ML estimates for known or invented materials

Calculations on C12H12BiBr3N2 [P-1] with ML-r2SCAN + spin-orbit coupling yield a spin-splitting parameter α of the conduction band of 0.0000 eV Å.

With ML-r2SCAN + spin-orbit coupling, we obtain for Na3Fe3Te2O12 [Ia-3d] a spin-splitting parameter α of the conduction band of 0.0000 eV Å.